At the ML-DFT (r2SCAN) level, C22H13IO2 (P-1, #2) (at 300 kelvin) shows an isotopically pure lattice thermal conductivity of 1.50 W/(m K).
According to ML-DFT (r2SCAN), BaCu2O2 (I4_1/amd, #141) (at 300 kelvin) has an isotopically pure lattice thermal conductivity of 2.69 W/(m K).
According to ML-r2SCAN+rVV10, Ni2CdGeS4 (Pmn2_1, #31) has a mean lattice thermal conductivity with one isotope of each element at 300 K by the Boltzmann equation in r2SCAN of 3.6 W/(m K).
According to ML-DFT (r2SCAN), K4PbO4 (P-1, #2) (at 300 kelvin) has an isotopically pure lattice thermal conductivity of 1.19 W/(m K).